# Approximate values from a learned model for real and hypothetical materials (not simulated directly)

When cubic CrGaCo6RuRh4 (space group F-43m, no. 216) is calculated with ML-r²SCAN, the unscreened plasma frequency is 3.83 eV.
When hexagonal Ca2CuSi3 (space group P6/mmm, no. 191) is calculated with ML-r²SCAN, the ρ(300 K) is 29.9 uOhm cm.
We ran ML-HSE on the (20-21) hexagonal Ba3MgSb2O9 surface (space group P6_3/mmc, no. 194) (from the bulk band edges) and found that its IP is 6.08 eV.
When the (11-20) surface of Sr3Mg2Zn7 (space group R-3m) is calculated with ML-r²SCAN, the ΔE_O* (r2SCAN) is -2.08 eV.
When alpha-CdCrO4 is calculated with ML-r²SCAN, the ε(0) is 8.3.
When the crystalline NbZrC2/amorphous HfSiO4 interface, with 4.5 interfacial O atoms per nm² is calculated with ML-r²SCAN (remark: a learned potential made the glass; this method failed a lab check), the EWF is 3.95 eV.
When GaF3(10-14)/RbErS2(0001) is calculated with ML-r2SCAN+rVV10 (remark: this method failed a lab check), the work of interfacial separation is 0.46 J/m².
When Sc2Co2NiRu (space group P4/mbm) is calculated with ML-r²SCAN, the unscreened plasma frequency is 3.07 eV.
When the (10-12) surface of Y6Fe2Ni8BiSe12 (space group P3m1) is calculated with ML-RPBE, the RPBE adsorption energy of OH is -0.96 eV.
When HgZn3Se4 (space group Pmn21) is calculated with ML-r²SCAN, the electron effective mass is 0.103 m_e.
We ran ML-r2SCAN+U on the (121) orthorhombic YFeO3 surface (space group Pnma, no. 62) (from the bulk band edges) and found that its IP is 6.58 eV.
When the (001) tetragonal Cd2InI5 surface (space group I4/mcm, no. 140) is calculated with ML-r2SCAN+rVV10, the IP is 5.98 eV.
We ran ML-r²SCAN on hexagonal YbPtSn (space group P-62m, no. 189) and found that its unscreened plasma frequency is 2.88 eV.
We ran ML-r2SCAN+rVV10 on ML MoSe2 contacted by RuO2(110) and found that its unrelaxed interfacial cleavage energy is 0.42 J/m².
We ran ML-r2SCAN+rVV10 on monoclinic Sr3RhBi3 (space group C2/m, no. 12) and found that its compression modulus is 41.6 GPa.
We ran ML-HSE on a-Ge0.17As0.44Se0.05S0.34 (remark: a learned potential made the glass) and found that its estimated bandgap without tail states is 2.12 eV.
When the LaGaxIn1−xO3 (x = 0.25)/PbZrO3 heterojunction, pseudomorphic on KNb0.5Sb0.5O3(001) is calculated with an ML model of a dielectric-dependent hybrid with spin–orbit coupling (remark: this method failed a lab check), the electron barrier from LaGa0.25In0.75O3 into PbZrO3 is -1.08 eV.
When YC3N5 (space group P-1) is calculated with ML-HSE, the estimated E_gap is 2.95 eV.
We ran an ML model of a dielectric-dependent hybrid with spin–orbit coupling on the BaTiO3/SrZrxTi1−xO3 (x = 0.75) heterojunction, pseudomorphic on NaNbO3(001) (remark: this method failed a lab check) and found that its electron barrier from BaTiO3 into SrZr0.75Ti0.25O3 is 0.96 eV.
When CaBe3O4 (space group Ama2) is calculated with ML-r²SCAN, the estimated E_gap is 5.18 eV.
We ran ML-r²SCAN on the crystalline AuLa/amorphous SiO2 interface (remark: a learned potential made the glass; this method failed a lab check) and found that its EWF is 3.18 eV.
We ran ML-r²SCAN on the Ru(N) alloy at 700 K and found that its GB segregation free energy is -1.12 eV.
We ran ML-r2SCAN+D3 on a-Ge0.08Si0.15Se0.66S0.11 (remark: a learned potential made the glass) and found that its ΔE_f is -0.23 eV atom⁻¹.
We ran ML-HSE on Mg2TeS (space group R3m) and found that its clamped-ion dielectric permittivity ε(∞) is 4.46.
When Si2OS3 (space group C2) is calculated with ML-HSE, the clamped-ion dielectric permittivity ε(∞) is 3.91.
When SiO2/HfO2 (amorphous, oxide dipole layer with Y/Nb = 50/50, Y + Nb dose: 10.9×10¹⁴ atoms/cm²) is calculated with ML-r²SCAN (remark: a learned potential made the glass; this method failed a lab check; the HfO2 is largely crystalline), the threshold voltage shift ΔV_th is -0.200 V.
When cubic LaMgAuZn (space group F-43m, no. 216) is calculated with ML-r²SCAN, the unscreened plasma frequency is 4.58 eV.
We ran ML-r²SCAN on monoclinic Sc6Ba2Ga (space group C2, no. 5) and found that its unscreened plasma frequency is 1.17 eV.
We ran ML-r2SCAN with HSE06 band edges on substitutional magnesium on the beryllium site in tetragonal ordered BeTe0.5S0.5 (space group I-42d, no. 122) (remark: further charges may be stable) and found that its (0/-1) level relative to the valence band maximum is 3.22 eV.
We ran ML-r²SCAN on the ScCu2Ga/GaN(000-1) metal-semiconductor junction and found that its interfacial energy is 0.00 J/m².
When rhombohedral MgAuAlN3 (space group R3m, no. 160) is calculated with ML-HSEsol, the estimated E_gap is 0.00 eV.
We ran ML-r²SCAN on Ba2LaSbO6 (space group P21/c) and found that its formation enthalpy is -2.88 eV atom⁻¹.